Machine-learning estimates for materials that may not exist (not calculations):

the amorphous SiO<sub>2</sub>/HfO<sub>2</sub> interface with 10.9×10¹⁴ polonium atoms per cm² added as an oxide layer was studied in ML-r²SCAN (remark: a learned potential made the glass; this method failed a lab check; the HfO2 is largely crystalline), where its ΔVt equals -0.844 V.